At the ML-r2SCAN+rVV10 level, amorphous Si19.6Al15.1Ge6.1O29.6N29.6 (remark: a learned potential made the glass) shows a formation energy of -1.9 eV/atom. According to ML-r2SCAN+rVV10, amorphous Ga18.5Zr14.8Al3.7O63 (remark: a learned potential made the glass) has a formation energy of -2.8 eV/atom. At the ML-r2SCAN+rVV10 level, amorphous Ta17.4Ga11Hf3.9O67.7 (remark: a learned potential made the glass) shows a formation energy of -2.8 eV/atom. At the ML-r2SCAN+rVV10 level, amorphous La31.6In8.4O60 (remark: a learned potential made the glass) shows a formation energy of -3.3 eV/atom. According to ML-r2SCAN+rVV10, amorphous Sn14.1W9.7Bi7.5O68.7 (remark: a learned potential made the glass) has a formation energy of -1.9 eV/atom. According to ML-DFT-r2SCAN, Fe8TaB glass (remark: a learned potential made the glass) has a formation energy of 0.1 eV/atom. According to ML-r2SCAN+rVV10, amorphous AlSiTeS (atomic ratio Al:Si:Te:S = 37:6:24:33) (remark: a learned potential made the glass) has a formation energy of -0.7 eV/atom. At the ML-r2SCAN+rVV10 level, amorphous Zn20.8Si12.2Sn4.5In3.3O59.2 (remark: a learned potential made the glass) shows a formation energy of -2.1 eV/atom. At the ML-r2SCAN+rVV10 level, amorphous Zn34.6Ge6.8Bi4.1O54.4 (remark: a learned potential made the glass) shows a formation energy of -1.6 eV/atom. At the ML-DFT-r2SCAN level, amorphous Zr84Hf9B7 (remark: a learned potential made the glass) shows a formation energy of 0.1 eV/atom. According to ML-r2SCAN+rVV10, amorphous La22.3Zr7.6Nb6.1O64 (remark: a learned potential made the glass) has a formation energy of -3.6 eV/atom. According to ML-DFT-r2SCAN, FeP glass (atomic ratio Fe:P = 62:38) (remark: a learned potential made the glass) has a formation energy of -0.2 eV/atom. According to ML-r2SCAN+rVV10, amorphous NbGaPSe (atomic ratio Nb:Ga:P:Se = 31:19:14:36) (remark: a learned potential made the glass) has a formation energy of -0.6 eV/atom. At the ML-r2SCAN+rVV10 level, amorphous Si28.7Al7.9B7.5O6.7N49.2 (remark: a learned potential made the glass) shows a formation energy of -1.3 eV/atom. At the ML-r2SCAN+rVV10 level, amorphous InGeAsTe (atomic ratio In:Ge:As:Te = 16:58:11:15) (remark: a learned potential made the glass) shows a formation energy of 0.0 eV/atom. At the ML-r2SCAN+rVV10 level, amorphous Ta29Zn28Hf23Pt20 oxide (remark: a learned potential made the glass) shows a formation energy of -2.6 eV/atom.